Formula & Space group & Case & Theory & Remark & Result \\
\hline
Sn(SO3)2 & P21/c & O and S on each other's sites, charge: 0 & ML-r2SCAN meta-GGA & - & formation energy of a pair of neighbouring anti-site defects 5.3 eV \\
Pd$_{3}$Mo$_{3}$Fe$_{5}$V$_{18}$Ta$_{6}$ & R-3 & - & ML-r2SCAN meta-GGA & - & estimated electronic band gap 0.0 eV \\
CaMg$_{3}$Te$_{4}$O$_{12}$ & P-1 & - & ML-r2SCAN meta-GGA & - & high-frequency dielectric constant ε$_{∞}$ (r2SCAN) 3.9 \\
AlSb(001)–NbIr interface & - & - & ML-r2SCAN with HSE06 band edges & this method failed a lab check & electron injection barrier 1.0 eV \\
film of HfTe$_{2}$(0001) (P-3m1) on MnTe(10-10) (P6$_{3}$/mmc), coincidence cell 3 & - & - & ML-r2SCAN+rVV10 with HSE06 band edges & this method failed a lab check & electron injection barrier 0.5 eV \\
crystalline Ru$_{3}$Ti on an amorphous ZrO$_{2}$ substrate & - & - & ML-r2SCAN meta-GGA & a learned potential made the glass; this method failed a lab check & effective work function (EWF) 4.2 eV \\
TlPb2Br5 & I4/mcm & (112) surface & ML-r2SCAN+rVV10 & - & surface energy 0.3 J m⁻² \\
La6Ga23Ru & R3m & - & ML-r2SCAN meta-GGA & - & plasma frequency 2.8 eV \\
HfPH$_{12}$RhO$_{5}$F$_{13}$ & Cm & - & ML-HSE06 hybrid DFT & - & estimated electronic band gap 2.8 eV \\
Ag$_{2}$RaSiS$_{4}$ & I222 & (100) facet & ML-r2SCAN+rVV10 & - & IP 5.2 eV \\
glassy Si–La–Mg–O–N (25.3 at.% Si, 9 at.% La, 6.5 at.% Mg, 36.7 at.% O and 22.5 at.% N) & - & - & ML-r2SCAN meta-GGA & a learned potential made the glass & formation energy -2.4 eV/atom \\
a-NiWB (atomic ratio Ni:W:B = 45:24:31) & - & - & ML-r2SCAN meta-GGA & a learned potential made the glass & formation energy 0.0 eV/atom \\